formula; symmetry; theory; result
Ca3MgFe2(PtO3)6; P-1; ML-hybrid DFT (HSE06); high-frequency dielectric constant 5.44
Mg2Al3Ge3Sb3Te5; No. 1; ML-r2SCANh; high-frequency dielectric constant 9.1
Cs3As3Se4S2; No. 1; ML-DFT (r2SCAN); ε∞ (r2SCAN) 4.65
Na2S2; P-6; ML-HSE06, on the structure from r2SCAN; optical dielectric constant ε∞ calculated with HSE06 3.46
Sr2CaW3O12; No. 11; ML-r2SCANh; high-frequency dielectric constant 3.45
K15Rb8Np7S29; No. 1; ML-hybrid DFT (HSE06); high-frequency dielectric constant 4.05
Fe(SO3)F; No. 14; ML-hybrid DFT (HSE06); high-frequency dielectric constant 2.93
CsSrScF6; No. 74; ML-hybrid DFT (HSE06); high-frequency dielectric constant 2.07
KMg3GeAs; No. 129; ML-DFT (r2SCAN); ε∞ (r2SCAN) 8.4
RbAl6Si2F27; No. 198; ML-DFT (r2SCAN); high-frequency dielectric constant 1.86
ZrIn6Mo3Br18; No. 164; ML-r2SCAN and r2SCAN+rVV10; high-frequency dielectric constant 4.95
AgMg2GaS4; I-42m; ML-DFT (r2SCAN); ε∞ (r2SCAN) 4.77